Properties predicted by machine learning for real and hypothetical materials.

When the Ba2PdF6 (100)/monoclinic Ga2O3 (100) heterointerface, coincidence cell 2 is calculated with ML-r²SCAN+rVV10 with HSE06 band edges, the CBO (Ba2PdF6 relative to Ga2O3) is 0.08 eV.
We ran ML-r²SCAN+rVV10 with HSE06 band edges on the InAs (110)/La2Zr2O7 (110) heterointerface and found that its CBO (InAs relative to La2Zr2O7) is -2.59 eV.
When the GaO2H (100)/Ca4P2O (001) heterointerface, coincidence cell 2 is calculated with ML-r²SCAN+rVV10 with HSE06 band edges, the CBO (GaO2H relative to Ca4P2O) is -0.69 eV.
We ran ML-r²SCAN+rVV10 with HSE06 band edges on P213 RuGe(110) on P42/mnm ZnSb2O6(100) and found that its CBO (RuGe relative to ZnSb2O6) is 0.64 eV.